Surrogate-model predictions for possibly hypothetical materials.

When F on O's site in ScVO4 in Cmcm is calculated with ML-HSE06 hybrid DFT (remark: further charges may be stable), the (0/1+) thermodynamic transition level above the valence band edge is 3.05 eV.